Surrogate-model predictions

According to surrogate r2SCAN+rVV10, Ti₃Ge (110) covered by NiB (010) has an ideal work of separation (W_sep) of 3.37 J m-2.